# Output of a DFT surrogate for possibly hypothetical materials (not calculations)

When a C_O center in lithium orthoantimonate (Li3SbO4) (No. 13) (under the most favorable growth conditions for the defect) is calculated with ML-r²SCAN with HSE06 band edges (remark: further charges may be stable), the midgap formation energy is 5.14 eV. When an Al_Mg center in magnesium monosulfide (MgS) (No. 225) (under the most favorable growth conditions for the defect) is calculated with ML-r²SCAN with HSE06 band edges (remark: further charges may be stable), the midgap formation energy is 0.06 eV. We ran ML-r²SCAN+rVV10 with HSE06 band edges on a Sb_Ge center in AgInGeTe4 (No. 82) (under the most favorable growth conditions for the defect) (remark: further charges may be stable) and found that its midgap formation energy is 0.91 eV. When F on Se's site in MgZn2Se3 (Cc) (in the growth that favours it most) is calculated with ML-r²SCAN+rVV10 with HSE06 band edges (remark: further charges may be stable), the midgap formation energy is 1.41 eV. We ran an ML model of the study of a defect (r²SCAN, against HSE06's band edges) on vanadium at the zirconium position in orthorhombic perovskite lead(II) zirconate (No. 55) (remark: further charges may be stable) and found that its E_form (mid-gap Fermi level, growth conditions favoring the defect) is 0.57 eV. We ran ML-r²SCAN with HSE06 band edges on a F_O center in beta-zinc(II) oxalate (under the most favorable growth conditions for the defect) (remark: further charges may be stable) and found that its midgap formation energy is 1.70 eV. We ran ML-r²SCAN with HSE06 band edges on a Ca_Hf center in CaHfGe2S6 (No. 146) (under the most favorable growth conditions for the defect) (remark: further charges may be stable) and found that its midgap formation energy is 1.23 eV. We ran ML-r²SCAN+rVV10 with HSE06 band edges on a Sc_P center in PScS4 (No. 164) (under the most favorable growth conditions for the defect) (remark: further charges may be stable) and found that its midgap formation energy is 1.88 eV. We ran ML-r²SCAN+rVV10 with HSE06 band edges on a C_As center in Ba2Sr3As4 (barium strontium arsenide) (No. 14) (under the most favorable growth conditions for the defect) (remark: further charges may be stable) and found that its midgap formation energy is 3.43 eV. We ran ML-r²SCAN+rVV10 with HSE06 band edges on O vacancy in BaO (Fm-3m) (in the growth that favours it most) (remark: further charges may be stable) and found that its midgap formation energy is -1.59 eV. When a Ca_i center in Ba2CaO3 (barium calcium oxide) (No. 15) (under the most favorable growth conditions for the defect) is calculated with ML-r²SCAN with HSE06 band edges (remark: further charges may be stable), the midgap formation energy is 1.02 eV. When a Vac_Rb center in Rb2Sr3I8 (rubidium strontium iodide) (No. 165) (under the most favorable growth conditions for the defect) is calculated with ML-r²SCAN with HSE06 band edges (remark: further charges may be stable), the midgap formation energy is 0.43 eV. When O vacancy in BaTi2O5 (C2/c) (in the growth that favours it most) is calculated with ML-r²SCAN with HSE06 band edges (remark: further charges may be stable), the midgap formation energy is -2.21 eV. When a H_i center in germanium monoarsenide (GeAs) (No. 1) is calculated with an ML model of the study of a defect (r²SCAN+rVV10, against HSE06's band edges) (remark: further charges may be stable), the E_form (mid-gap Fermi level, growth conditions favoring the defect) is 1.34 eV. When a H_i center in gallium orthoniobate (GaNbO4) (No. 12) (under the most favorable growth conditions for the defect) is calculated with ML-r²SCAN with HSE06 band edges (remark: further charges may be stable), the midgap formation energy is 0.03 eV. We ran ML-r²SCAN with HSE06 band edges on Mg on Al's site in AlTaO4 (Pbcn) (in the growth that favours it most) (remark: further charges may be stable) and found that its midgap formation energy is 0.44 eV.